Surrogate-model predictions

At the ML-estimated r2SCAN+rVV10 level, Td-WTe2(001)/trigonal Ag2F(01-11) shows an ideal work of separation of 0.71 J/m². At the ML-estimated r2SCAN+rVV10 level, cubic Co2MnSi(110)/cubic MgPd(111) shows an ideal work of separation of 2.96 J/m². According to ML-estimated r2SCAN+rVV10, CsCl-type SmRh(111)/D022 NbGa3(101) has an ideal work of separation of 3.4 J/m². According to ML-estimated r2SCAN+rVV10, marcasite-type CuSe2(010)/hexagonal K3As(10-10) (remark: this method failed a lab check: work of separation) has an ideal work of separation of 0.64 J/m². According to ML-estimated r2SCAN+rVV10, Im-3m Cr(110) on Pn-3m Cu2O(110) (remark: this method failed a lab check: work of separation) has an ideal work of separation of 3.21 J/m². According to ML-estimated r2SCAN+rVV10, P63/mcm Zr5Si3(10-10) on R-3m KLuS2(10-14) (remark: this method failed a lab check: work of separation) has an ideal work of separation of 1.32 J/m². At the ML-estimated r2SCAN+rVV10 level, α-Pt2Si(112)/tetragonal MoO2(101) shows an ideal work of separation of 1.8 J/m². At the ML-estimated r2SCAN+rVV10 level, cubic YIr2(110)/orthorhombic YAlO3(100) (remark: this method failed a lab check: work of separation) shows an ideal work of separation of 2.09 J/m². At the ML-estimated r2SCAN+rVV10 level, cubic LaCd(110)/cubic ScAl3(111) shows an ideal work of separation of 1.95 J/m². At the ML-estimated r2SCAN+rVV10 level, hexagonal Co(0001)/trigonal HfTe2(0001) shows an ideal work of separation of 0.88 J/m². At the ML-estimated r2SCAN+rVV10 level, cubic Ag2O(100)/fluorite-type HgF2(111) shows an ideal work of separation of 1.09 J/m². According to ML-estimated r2SCAN+rVV10, hexagonal NbAu2(10-11)/cubic TiRu(100) has an ideal work of separation of 3.78 J/m².